# A fitted model's guesses (not calculations)

Calculations on Zn₂CaS₃ (Cmc2₁, no. 36) with ML-DD-r2SCANH with spin-orbit coupling yield a predicted band gap of 4.34 eV.
With ML-DFT-HSE06, we obtain for Mn₅CaIF₁₂ (P2₁/m, no. 11) a predicted band gap of 3.88 eV.